A fitted model's guesses for known or invented materials:

We ran an ML model of a dielectric-dependent hybrid + spin-orbit coupling on the Ca₀.₅Sr₀.₅SnO₃–BaSnO₃ heterointerface, (001) orientation, at the in-plane lattice constant of SrHfO₃ (remark: this method failed a lab check) and found that its hole barrier from the first layer into the second is -0.12 eV.
When the (100) face of Mn-Fe-Ba compound Mn₃Fe₉Ba in P1 is calculated with ML-r2SCAN, the surface energy is 1.31 J/m2.
We ran ML-r2SCAN+rVV10 with HSE06 band edges on La(111)/LiCl(110) and found that its electron barrier is 2.47 eV.
We ran ML-r2SCAN+rVV10 with HSE06 band edges on the cubic Ag(111)/rhombohedral AgScO₂(112̄0) contact, fit 4 (remark: this method failed a lab check) and found that its electron barrier is 1.71 eV.
We ran ML-r2SCAN+rVV10 with HSE06 band edges on a C_S center in NaPrP₂S₆ in P2₁/c (remark: further charges may be stable; 4f levels left out) and found that its transition level above valence band (0/-1) is 2.02 eV.
We ran ML-r2SCAN+rVV10 on cubic Nb₃Pt(100) on cubic AlP(110) (remark: this method failed a lab check) and found that its work of separation is 2.82 J/m².
We ran ML-r2SCAN+rVV10 with HSE06 band edges on Nb(110) on LaPO4(010) (monazite structure) and found that its electron barrier is 2.78 eV.
When Al₂S₂Se in Imm2 (at 300 K) is calculated with ML-r2SCAN+rVV10, the isotopically pure lattice thermal conductivity is 15.2 W/(m K).
We ran ML-PBEsol on the (010) surface of CsCa3As5 in Cmcm and found that its surface energy is 0.27 J/m2.
When ScPt₃ on AlAs(110) is calculated with ML-r2SCAN, the interface energy is 0.47 J/m².
When BiOBr monolayer/As(011̄2) is calculated with ML-r2SCAN+rVV10 with HSE06 band edges (remark: this method failed a lab check), the electron barrier is -0.21 eV.
When strontium thorium oxide (Sr₂ThO₄) in Pbam is calculated with ML-r2SCAN (remark: without LO-TO splitting), the top optical phonon is 560 cm-1.
When germanium in nickel at 400 K is calculated with ML-r2SCAN, the free energy of segregation to grain boundaries is -0.39 eV.
When the amorphous SiO₂/HfO₂ interface modified by an oxide layer of 75 at.% Pa and 25 at.% Zr on a cation basis is calculated with ML-r2SCAN (remark: a learned potential made the glass; this method failed a lab check; the HfO2 is largely crystalline), the threshold shift is -0.163 V.
When Ca₆Lu₄MnNi₂O₁₆ in P1̄ is calculated with ML-r2SCANh, the static permittivity is 17.3.
We ran ML-r2SCAN on amorphous SiO2/HfO2 with an oxide layer of 75% La and 25% Be (remark: a learned potential made the glass; this method failed a lab check; the HfO2 is largely crystalline) and found that its threshold shift is -0.515 V.